A fitted model's guesses for possibly hypothetical materials:

orthorhombic Ca$_4$LaTi$_3$Pd$_4$(010) surface (Pbcm); ML-r2SCAN; tensile surface stress averaged over directions 0.59 N/m